Ti<sub>5</sub>SnSb<sub>3</sub> (space group #193), (10-10) facet / an ML model of the study of adsorption in HSE06 (starting from r²SCAN's structures) / adsorption energy E<sub>ads</sub> of S at the HSE06 level -3.0 eV
CaSn<sub>5</sub> (space group #191), (10-12) facet / ML-RPBE / ΔE<sub>ads</sub>(OOH) at the RPBE level 2.8 eV
Fe<sub>2</sub>Rh<sub>2</sub>Eu (space group #166), (01-12) facet / ML-RPBE / E<sub>ad</sub> of O using RPBE -0.8 eV
Sn<sub>8</sub>OF<sub>2</sub> (space group #12), (001) facet / ML-RPBE / E<sub>ad</sub> of H using RPBE 0.0 eV